Estimated by a model fitted to DFT

{"compound": "bixbyite In2O3", "system": "+1 state of As atom at an interstitial site", "method": "ML-predicted r2SCAN", "long-range migration barrier [eV]": 1.08}
{"compound": "monoclinic HfO2", "space_group": "P21/c", "system": "substitutional P on the Hf site paired with Ca on the Hf sublattice at nearest-neighbour distance", "method": "ML-predicted HSE06", "binding energy for all-neutral constituents [eV]": 3.81}
{"compound": "monoclinic ZrO2", "space_group": "P21/c", "system": "Sr on Zr's site next to interstitial Co", "method": "ML-estimated HSE06", "binding energy (positive if they attract) (Sr_Zr(-2) + Co_i(+3) → Sr_Zr–Co_i(+1)) [eV]": 1.72}
{"compound": "BN", "space_group": "F-43m", "system": "interstitial Br diffusion, zinc-blende, charge +1", "method": "ML-r2SCAN", "migration energy [eV]": 1.64}
{"compound": "w-AlN", "system": "Ag_Al-Sc_Al complex", "method": "ML-estimated HSE06", "complex binding energy, Ag_Al(0) + Sc_Al(0) → Ag_Al–Sc_Al(0) [eV]": 0.15}
{"compound": "Si2N2O", "system": "C(i)^+2, orthorhombic", "method": "ML-estimated r2SCAN", "activation energy for migration [eV]": 1.43}
{"compound": "molybdenite (MoS2)", "space_group": "P63/mmc", "system": "first-neighbour pair formed by the Sr-on-Mo substitution and the K_Mo substitutional defect", "method": "ML-predicted HSE06", "remark": "shallow levels aren't counted", "0/-1 level below the conduction band minimum [eV]": 1.13}
{"compound": "hexagonal La2O3", "system": "substitutional Mg on the La sublattice paired with the O vacancy", "method": "ML-estimated HSE06", "binding energy (positive if they attract) (Mg_La(-1) + v_O(-2) → Mg_La–v_O(-3)) [eV]": -0.15}
{"compound": "ZB GaAs", "system": "complex of N in place of one As atom and Sb on the Ga site", "method": "estimated HSE06", "binding energy (positive if they attract) (between neutral defects) [eV]": 0.74}
{"compound": "TiN", "space_group": "Fm-3m", "system": "Ta migration by the vacancy mechanism, rock-salt, on N's site, paired with a vacancy of N", "method": "estimated r2SCAN", "migration barrier [eV]": 3.86}
{"compound": "cubic Sc2O3", "system": "nearest-neighbor pair of N substituting for O and C in place of one O atom", "method": "estimated HSE06", "remark": "shallow levels aren't counted", "ε(+5/+3) referenced to the valence band edge [eV]": 2.28}
{"compound": "tetragonal SrTiO3", "system": "nearest-neighbor pair of substitutional Sn on the Ti sublattice and Fe in place of one Ti atom", "method": "ML-predicted HSE06", "remark": "shallow levels aren't counted", "energy of the +2/+1 transition below the conduction band bottom [eV]": 2.98}
{"compound": "4H-SiC", "system": "complex of In substituting for Si and a V_C vacancy", "method": "ML-predicted HSE06", "remark": "shallow levels aren't counted", "energy of the +1/0 transition below the conduction band bottom [eV]": 1.28}
{"compound": "Pt", "system": "Pt-site Zn with an adjacent Pt vacancy, fcc", "method": "surrogate r2SCAN", "migration barrier [eV]": 1.25}
{"compound": "ZnTe", "system": "substitutional F on the Te sublattice diffusing with a Te vacancy in the +3 charge state, zinc-blende", "method": "ML-estimated r2SCAN", "energy barrier for diffusion (excluding formation) [eV]": 1.47}
{"compound": "alpha-quartz SiO2", "system": "substitutional Se on the O sublattice next to Zn substituting for Si", "method": "ML-predicted HSE06", "remark": "shallow levels aren't counted", "transition level above valence band (-1/-2) [eV]": 4.55}